Properties predicted by machine learning for possibly hypothetical materials (not simulated directly):

Pm-3m CuAu3(100) on P21/c HfO2(11-1)
functional: ML-r²SCAN+rVV10
remark: this method failed a lab check
work of separation: 1.09 J/m²

Ba7Ca7In38Rh14O7 (space group P4/nmm)
functional: ML-r²SCAN
bulk modulus: 70 GPa

Ca<sub>7</sub>Sn<sub>16</sub>WO<sub>32</sub> (space group P1), (001) surface, from the bulk band edges
functional: ML-r²SCAN
ionization potential: 4.38 eV

Ta<sub>4</sub>FeC<sub>2</sub> (space group Cmcm), V<sub>Ta</sub><sup>×</sup> defect, Ta-rich
functional: ML-r²SCAN
formation energy: 3.58 eV

Mg<sub>2</sub>CdO<sub>2</sub>ClBr (space group Cm)
functional: ML-r²SCAN+rVV10
mean electron effective mass: 0.37 electron masses

non-crystalline Ge<sub>0.28</sub>Se<sub>0.25</sub>Sb<sub>0.24</sub>Te<sub>0.23</sub>
functional: ML-r²SCAN with HSE06's shift
remark: a learned potential made the glass; this method failed a lab check
estimated Tauc gap: 0.59 eV

Na<sub>3</sub>CePu<sub>2</sub>S<sub>6</sub> (space group C2/m), Mg<sub>Na</sub> defect, in the growth that favours it most
functional: ML-r²SCAN with HSE06 band edges
remark: further charges may be stable
formation energy with Fermi level in mid gap: 0.21 eV

SrYPdSn<sub>2</sub> (space group P4/nmm), (101) surface
functional: ML-r²SCAN
work function: 3.00 eV

cubic Cu<sub>3</sub>NbS<sub>4</sub>(100) deposited on stannite-type Ag<sub>2</sub>ZnSnS<sub>4</sub>(001)
functional: ML-r²SCAN+rVV10 with HSE06 band edges
valence offset (film less substrate): -0.50 eV

MnAu<sub>7</sub> (space group Fm-3m), Au diffusion via vacancies, path: the easiest
functional: ML-r²SCAN on a learned potential's paths
migration barrier: 0.49 eV

non-crystalline Ga<sub>0.43</sub>Te<sub>0.3</sub>S<sub>0.21</sub>Se<sub>0.06</sub>
functional: ML-r²SCAN+rVV10
remark: a learned potential made the glass
Young's modulus: 36.9 GPa

trigonal Ag<sub>2</sub>F(10-10) on cubic NaBr(100)
functional: ML-r²SCAN+rVV10 with HSE06 band edges
remark: this method failed a lab check
electron barrier: 2.87 eV

bilayer PbCPH3O3
functional: ML-r²SCAN+rVV10
remark: this method failed a lab check
work of separation: 0.239 J/m²

Fd-3m NdPt2(100) on Fd-3m Ge(100)
functional: ML-r²SCAN+rVV10 with HSE06 band edges
remark: this method failed a lab check; 4f levels left out
electron barrier: 0.60 eV

Mg<sub>3</sub>Pt<sub>4</sub>Al (space group P4/mmm)
functional: ML-r²SCAN
estimated band gap: 0.00 eV

Ti<sub>5</sub>ZrC<sub>6</sub> (space group C2/m), (112) surface
functional: ML-r²SCAN
work function: 4.39 eV